Surrogate-model predictions

[ML-predicted HSE] corundum (Al2O3), Cu_Al-Na_i pair: binding energy (positive if they attract) (Cu_Al(+1) + Na_i(+1) → Cu_Al–Na_i(+2)) = 0.04 eV
[ML-predicted r²SCAN] SiC in P63mc, P migration by the interstitial mechanism, 4H, charge +1: migration barrier = 1.59 eV
[surrogate HSE] ferroelectric orthorhombic HfO2, K_Hf-Co_i pair: binding energy (positive if they attract) (Fermi level at the conduction band's bottom) = -0.17 eV
[ML-estimated r²SCAN] β-Ga2O3 in C2/m, monoclinic, Ag interstitial migration, 2+ charge state: migration barrier = 0.32 eV
[estimated HSE] Si, Mn_i-O_i pair (remark: shallow levels aren't counted): transition level above valence band (+2/+1) = 0.2 eV